Estimates, from a fitted model

Each compound, then its ML-estimated band gap [eV]
Fe1.3Ga0.7O3 | 2.17
K1.8Cs1.2PrCl6 | 6.23
P63mc Cd0.9Hg0.1S | 2.11
Al3P2Sb | 1.85
CaCdSe4Si | 2.80
Pc KPSe10Ta2 | 1.50
Br4Hg3P2S4 | 2.66
C3CoO3RbS3 | 3.04